# Estimates from a network trained on simulations for known or invented materials (not first-principles results)

ML-r2SCAN+U run on Ag3Ni3CrP7O29 (P-1) finished: speed of sound (longitudinal) = 5.34 km s⁻¹
ML-r2SCAN+U run on V3GaIn4O12 (P-1) finished: speed of sound (longitudinal) = 6.92 km s⁻¹
ML-r2SCAN+rVV10 run on CdY2Te4 (Fd-3m) finished: speed of sound (longitudinal) = 3.48 km s⁻¹
ML-DFT-r2SCAN run on Ag2La (I4/mmm) finished: speed of sound (longitudinal) = 3.38 km s⁻¹
ML-DFT-r2SCAN run on Ce3As5 (Cmcm) finished: speed of sound (longitudinal) = 4.19 km s⁻¹
ML-DFT-r2SCAN run on SmSr2O3 (P-3m1) finished: speed of sound (longitudinal) = 5.65 km s⁻¹
ML-r2SCAN+rVV10 run on Ge10H12O4S (P21) finished: speed of sound (longitudinal) = 2.77 km s⁻¹
ML-r2SCAN+rVV10 run on BiCa3As2 (Immm) finished: speed of sound (longitudinal) = 4.11 km s⁻¹
ML-DFT-r2SCAN run on Cr5FrSe8 (C2/m) finished: speed of sound (longitudinal) = 4.04 km s⁻¹
ML-DFT-r2SCAN run on TiNiTe2 (P-3m1) finished: speed of sound (longitudinal) = 4.28 km s⁻¹
ML-r2SCAN+rVV10 run on LaSb4As2Rh (Immm) finished: speed of sound (longitudinal) = 4.16 km s⁻¹
ML-DFT-r2SCAN run on Cu5Pd6Mg (I-43d) finished: speed of sound (longitudinal) = 4.76 km s⁻¹
ML-r2SCAN+rVV10 run on C6H4Al2O7 (P21) finished: speed of sound (longitudinal) = 5.31 km s⁻¹
ML-DFT-r2SCAN run on InMg2LaO4 (P-3m1) finished: speed of sound (longitudinal) = 5.35 km s⁻¹
ML-DFT-r2SCAN run on PtIrNbTa (Pmmm) finished: speed of sound (longitudinal) = 5.03 km s⁻¹
ML-DFT-r2SCAN run on RuPdIn2Al2Ho6C2 (P4/mmm) finished: speed of sound (longitudinal) = 4.49 km s⁻¹
ML-DFT-r2SCAN run on Co4HfP2 (P42/mnm) finished: speed of sound (longitudinal) = 6.10 km s⁻¹
ML-r2SCAN+rVV10 run on In2GeS4 (C2/m) finished: speed of sound (longitudinal) = 4.58 km s⁻¹
ML-r2SCAN+rVV10 run on La4AsTe3 (I4/mmm) finished: speed of sound (longitudinal) = 4.00 km s⁻¹
ML-DFT-r2SCAN run on Rh5Ru3AlHf6LaCa (P3m1) finished: speed of sound (longitudinal) = 4.32 km s⁻¹
ML-DFT-r2SCAN run on EuDy2S4 (Pnma) finished: speed of sound (longitudinal) = 4.33 km s⁻¹
ML-DFT-r2SCAN run on TaY2C2 (P-3m1) finished: speed of sound (longitudinal) = 5.15 km s⁻¹
ML-r2SCAN+rVV10 run on Al2SeS2 (R3m) finished: speed of sound (longitudinal) = 5.37 km s⁻¹
ML-r2SCAN+U run on In2MnNiO6 (R3) finished: speed of sound (longitudinal) = 6.60 km s⁻¹
ML-r2SCAN+rVV10 run on Bi4Sc5Te (I4/m) finished: speed of sound (longitudinal) = 4.03 km s⁻¹
ML-DFT-r2SCAN run on Al9Ni2Y3 (Immm) finished: speed of sound (longitudinal) = 6.69 km s⁻¹
ML-DFT-r2SCAN run on Ca4ScNi2AgN4 (Pmmm) finished: speed of sound (longitudinal) = 6.15 km s⁻¹
ML-DFT-r2SCAN run on IrTiHfP (P63mc) finished: speed of sound (longitudinal) = 5.09 km s⁻¹
ML-r2SCAN+rVV10 run on K10SeS3Br2 (P-1) finished: speed of sound (longitudinal) = 3.61 km s⁻¹
ML-DFT-r2SCAN run on Ca2La2Cu3Ni12 (Imm2) finished: speed of sound (longitudinal) = 5.00 km s⁻¹
ML-DFT-r2SCAN run on Ta2TiCoSi3B2 (P4/mbm) finished: speed of sound (longitudinal) = 6.95 km s⁻¹
ML-DFT-r2SCAN run on InRu2Sc2 (Immm) finished: speed of sound (longitudinal) = 4.83 km s⁻¹